# Machine-learning estimates for possibly hypothetical materials

We ran ML-r2SCAN meta-GGA on a dilute Al impurity in bcc Ta and found that its solution enthalpy referenced to the pure solute element is -0.41 eV.
When Cr in the Ni matrix (T = 800 K) is calculated with ML-r2SCAN meta-GGA, the Gibbs energy of GB segregation is -0.18 eV.
When the (22-1) surface of Ba2Ca3BAsO7 (space group P21/c) (from the bulk band edges) is calculated with ML-r2SCAN meta-GGA, the ionisation energy is 2.97 eV.
When S<sub>i</sub> in orthorhombic ordered Mg<sub>0.5</sub>Zn<sub>0.5</sub>S (space group Pmc2<sub>1</sub>) is calculated with ML-HSE06 hybrid DFT (remark: further charges may be stable), the (0/+) defect level above the top of the valence band is 0.52 eV.
When rhombohedral GeOSr<sub>3</sub> (space group R-3) is calculated with ML-r²SCAN+rVV10, the rigidity modulus is 30.0 GPa.
We ran ML-r²SCAN+rVV10 on the Ag(001)–B-ended Mo<sub>2</sub>B(001) interface (remark: this method failed a lab check) and found that its work of interfacial separation per unit area is 2.44 J m-2.
When the interchange of one C atom and one Se atom in orthorhombic CSe (space group Pnma) (charge: 0) is calculated with ML-r²SCAN+rVV10, the ΔE for site exchange of a nearby atom pair is 3.72 eV.
When the interface between Lu<sub>0.8</sub>Hf<sub>0.2</sub>O<sub>1.6</sub> and InAs is calculated with ML-r²SCAN with hybrid band edges (remark: a learned potential made the glass; this method failed a lab check), the conduction band discontinuity (insulator relative to the semiconductor) is 3.25 eV.